ML estimates (not calculations)

Crystal  Method  Remark  Predicted Tauc gap [eV]
a-Si<sub>0.53</sub>Zr<sub>0.25</sub>B<sub>0.22</sub>O<sub>x</sub>N<sub>y</sub> (N/(N+O) = 0.28)  ML-r²SCAN with HSE06's shift  a learned potential made the glass; this method failed a lab check  4.2
amorphous Al77Ba23 oxynitride with 30% N  ML-r²SCAN with HSE06's shift  a learned potential made the glass; this method failed a lab check  4.1
a-As<sub>23</sub>Ba<sub>23</sub>S<sub>29</sub>Se<sub>25</sub>  ML-r²SCAN with HSE06's shift  a learned potential made the glass; this method failed a lab check  2.1
amorphous Ge48Sb4Te25P23  ML-r²SCAN with HSE06's shift  a learned potential made the glass; this method failed a lab check  0.3
a-Bi<sub>2</sub>O<sub>3</sub>-ZrO<sub>2</sub>-Ta<sub>2</sub>O<sub>5</sub>-Nb<sub>2</sub>O<sub>5</sub> (31.7 mol% Bi<sub>2</sub>O<sub>3</sub>, 3.4 mol% Ta<sub>2</sub>O<sub>5</sub> and 2.8 mol% Nb<sub>2</sub>O<sub>5</sub>, balance ZrO<sub>2</sub>)  ML-r²SCAN with HSE06's shift  a learned potential made the glass; this method failed a lab check  3.7
a-Bi<sub>15</sub>Se<sub>37</sub>Sn<sub>48</sub>  ML-r²SCAN with HSE06's shift  a learned potential made the glass; this method failed a lab check  0.5
amorphous Y36Hf33Al23Sc8 oxide  ML-r²SCAN with HSE06's shift  a learned potential made the glass; this method failed a lab check  5.6
a-SiO<sub>2</sub>-SrO-La<sub>2</sub>O<sub>3</sub>-Al<sub>2</sub>O<sub>3</sub> (24.3 mol% SrO, 6.6 mol% La<sub>2</sub>O<sub>3</sub> and 3.9 mol% Al<sub>2</sub>O<sub>3</sub>, balance SiO<sub>2</sub>)  ML-r²SCAN with HSE06's shift  a learned potential made the glass; this method failed a lab check  6.5
a-Nb<sub>2</sub>O<sub>5</sub>-Al<sub>2</sub>O<sub>3</sub> (45 mol% Al<sub>2</sub>O<sub>3</sub>, balance Nb<sub>2</sub>O<sub>5</sub>)  ML-r²SCAN with HSE06's shift  a learned potential made the glass; this method failed a lab check  4.3
a-Ca<sub>0.85</sub>Ti<sub>0.15</sub>O<sub>1.15</sub>  ML-r²SCAN with HSE06's shift  a learned potential made the glass; this method failed a lab check  4.5
amorphous Ga14Te74Se12  ML-r²SCAN with HSE06's shift  a learned potential made the glass; this method failed a lab check  0.6
amorphous Hf58Zr27Sr15 oxide  ML-r²SCAN with HSE06's shift  a learned potential made the glass; this method failed a lab check  5.4
a-Sb<sub>17</sub>Sn<sub>18</sub>Te<sub>65</sub>  ML-r²SCAN with HSE06's shift  a learned potential made the glass; this method failed a lab check  0.4
a-Ga<sub>2</sub>O<sub>3</sub>-Sc<sub>2</sub>O<sub>3</sub>-ZrO<sub>2</sub> (28.5 mol% Ga<sub>2</sub>O<sub>3</sub> and 25.4 mol% Sc<sub>2</sub>O<sub>3</sub>, balance ZrO<sub>2</sub>)  ML-r²SCAN with HSE06's shift  a learned potential made the glass; this method failed a lab check  5.1
a-Si<sub>0.78</sub>Al<sub>0.15</sub>Sr<sub>0.07</sub>O<sub>1.855</sub>  ML-r²SCAN with HSE06's shift  a learned potential made the glass; this method failed a lab check  7.0
a-Sn<sub>19</sub>Ta<sub>22</sub>Te<sub>59</sub>  ML-r²SCAN with HSE06's shift  a learned potential made the glass; this method failed a lab check  1.0
amorphous Zr42Ta35Nb18Si5 oxide  ML-r²SCAN with HSE06's shift  a learned potential made the glass; this method failed a lab check  4.5
a-Si₁₃.₃Zr₁₁Hf₉O₆₆.₇  ML-r²SCAN with HSE06's shift  a learned potential made the glass; this method failed a lab check  5.6
a-Al<sub>0.47</sub>Y<sub>0.34</sub>Hf<sub>0.19</sub>O<sub>x</sub>N<sub>y</sub> (N/(N+O) = 0.11)  ML-r²SCAN with HSE06's shift  a learned potential made the glass; this method failed a lab check  4.7
a-SiO<sub>2</sub>-B<sub>2</sub>O<sub>3</sub>-Al<sub>2</sub>O<sub>3</sub> (13.3 mol% B<sub>2</sub>O<sub>3</sub> and 13.3 mol% Al<sub>2</sub>O<sub>3</sub>, balance SiO<sub>2</sub>)  ML-r²SCAN with HSE06's shift  a learned potential made the glass; this method failed a lab check  7.2
a-Hf<sub>0.56</sub>Zn<sub>0.23</sub>Si<sub>0.12</sub>Zr<sub>0.09</sub>O<sub>x</sub>N<sub>y</sub> (N/(N+O) = 0.22)  ML-r²SCAN with HSE06's shift  a learned potential made the glass; this method failed a lab check  3.9
amorphous Si78Sr22 oxide  ML-r²SCAN with HSE06's shift  a learned potential made the glass; this method failed a lab check  6.5
amorphous Mg79W21 oxide  ML-r²SCAN with HSE06's shift  a learned potential made the glass; this method failed a lab check  4.4
amorphous Al30Ta29P24Mg17 oxide  ML-r²SCAN with HSE06's shift  a learned potential made the glass; this method failed a lab check  5.2